{"compound": "radium aluminum chloride RaAl₂Cl₈", "space_group": "C2/m, No. 12", "method": "ML-r2SCAN+SOC", "r²SCAN energy gap with spin-orbit interaction [eV]": 5.82}
{"compound": "lanthanum gadolinium titanium oxide La₄Gd₂Ti₄O₁₇", "space_group": "P1̄, No. 2", "method": "ML-r2SCAN+SOC", "r²SCAN energy gap with spin-orbit interaction [eV]": 3.09}
{"compound": "Mg₄P₂O", "space_group": "I4/mmm, No. 139", "method": "ML-r2SCAN+SOC", "r²SCAN energy gap with spin-orbit interaction [eV]": 1.97}
{"compound": "SO₃", "space_group": "Pbcm, No. 57", "method": "ML-r2SCAN+SOC", "r²SCAN energy gap with spin-orbit interaction [eV]": 6.15}
{"compound": "CoInTeO₆", "space_group": "P3̄1c, No. 163", "method": "ML-r2SCAN+SOC", "r²SCAN energy gap with spin-orbit interaction [eV]": 1.83}
{"compound": "Mg2TiSn2O8", "space_group": "C2/m", "method": "ML-r2SCAN+SOC", "r²SCAN energy gap with spin-orbit interaction [eV]": 3.17}
{"compound": "CdAg₂SiTe₂S₂", "space_group": "C2, No. 5", "method": "ML-r2SCAN+SOC", "r²SCAN energy gap with spin-orbit interaction [eV]": 1.00}
{"compound": "AcBrClF", "space_group": "R3m", "method": "ML-r2SCAN+SOC", "r²SCAN energy gap with spin-orbit interaction [eV]": 5.13}
{"compound": "B₁₃H₁₉N₃O₅", "space_group": "P2₁, No. 4", "method": "ML-r2SCAN+SOC", "r²SCAN energy gap with spin-orbit interaction [eV]": 4.26}
{"compound": "scandium titanium rhodium bromide Sc₂Ti₄RhBr₁₁", "space_group": "P2₁, No. 4", "method": "ML-r2SCAN+SOC", "r²SCAN energy gap with spin-orbit interaction [eV]": 0.71}
{"compound": "Cs4MgCl6", "space_group": "R-3c", "method": "ML-r2SCAN+SOC", "r²SCAN energy gap with spin-orbit interaction [eV]": 5.53}
{"compound": "Sr2YGaS5", "space_group": "Cmc21", "method": "ML-r2SCAN+SOC", "r²SCAN energy gap with spin-orbit interaction [eV]": 2.23}
{"compound": "K₃I₂Br", "space_group": "P3̄m1, No. 164", "method": "ML-r2SCAN+SOC", "r²SCAN energy gap with spin-orbit interaction [eV]": 4.25}
{"compound": "Rb₂SeF₆", "space_group": "I4/m, No. 87", "method": "ML-r2SCAN+SOC", "r²SCAN energy gap with spin-orbit interaction [eV]": 4.60}
{"compound": "ordered In₀.₅Al₀.₅Cl₃", "space_group": "C2, No. 5", "method": "ML-r2SCAN+SOC", "r²SCAN energy gap with spin-orbit interaction [eV]": 4.26}
{"compound": "sodium indium selenide Na₂In₂Se₇", "space_group": "C2/c, No. 15", "method": "ML-r2SCAN+SOC", "r²SCAN energy gap with spin-orbit interaction [eV]": 1.48}
{"compound": "C₁₁H₁₁NO₅Zn", "space_group": "P2₁, No. 4", "method": "ML-r2SCAN+SOC", "r²SCAN energy gap with spin-orbit interaction [eV]": 4.07}
{"compound": "sodium protactinium phosphide NaPaP₂", "space_group": "R3̄m, No. 166", "method": "ML-r2SCAN+SOC", "r²SCAN energy gap with spin-orbit interaction [eV]": 1.36}
{"compound": "ordered MnTe₀.₂₅Se₀.₅S₀.₂₅", "space_group": "I4̄2m, No. 121", "method": "ML-r2SCAN+SOC", "r²SCAN energy gap with spin-orbit interaction [eV]": 1.71}
{"compound": "C₁₀H₆CaN₄O₄", "space_group": "I4₁/amd, No. 141", "method": "ML-r2SCAN+SOC", "r²SCAN energy gap with spin-orbit interaction [eV]": 3.54}
{"compound": "SnGe₂As₃", "space_group": "C2/m, No. 12", "method": "ML-r2SCAN+SOC", "r²SCAN energy gap with spin-orbit interaction [eV]": 0.44}
{"compound": "AuHg₃Cs₅I₂F₈", "space_group": "C2/m, No. 12", "method": "ML-r2SCAN+SOC", "r²SCAN energy gap with spin-orbit interaction [eV]": 2.36}
{"compound": "rubidium selenide RbSe₃", "space_group": "C2, No. 5", "method": "ML-r2SCAN+SOC", "r²SCAN energy gap with spin-orbit interaction [eV]": 0.91}
{"compound": "BaAsSe₂F", "space_group": "P1̄, No. 2", "method": "ML-r2SCAN+SOC", "r²SCAN energy gap with spin-orbit interaction [eV]": 1.61}
{"compound": "Ba₂GeTe₃Se₄", "space_group": "P4₃22, No. 95", "method": "ML-r2SCAN+SOC", "r²SCAN energy gap with spin-orbit interaction [eV]": 0.97}
{"compound": "V₈Cs₇As₂O₆", "space_group": "P1̄, No. 2", "method": "ML-r2SCAN+SOC", "r²SCAN energy gap with spin-orbit interaction [eV]": 0.34}
{"compound": "chromium hafnium titanium oxide CrHfTiO₇", "space_group": "Pbcm, No. 57", "method": "ML-r2SCAN+SOC", "r²SCAN energy gap with spin-orbit interaction [eV]": 2.02}
{"compound": "ordered In₀.₅Al₀.₅BO₃", "space_group": "R32, No. 155", "method": "ML-r2SCAN+SOC", "r²SCAN energy gap with spin-orbit interaction [eV]": 4.49}
{"compound": "VNa₅Te₄Br₂", "space_group": "Amm2, No. 38", "method": "ML-r2SCAN+SOC", "r²SCAN energy gap with spin-orbit interaction [eV]": 0.51}
{"compound": "lutetium thallium sulfide LuTlS₂", "space_group": "P6₃/mmc, No. 194", "method": "ML-r2SCAN+SOC", "r²SCAN energy gap with spin-orbit interaction [eV]": 1.37}
{"compound": "Sr₂H₃Br", "space_group": "P3̄m1, No. 164", "method": "ML-r2SCAN+SOC", "r²SCAN energy gap with spin-orbit interaction [eV]": 2.58}
{"compound": "CaSn(SbO4)2", "space_group": "P-3m1", "method": "ML-r2SCAN+SOC", "r²SCAN energy gap with spin-orbit interaction [eV]": 2.62}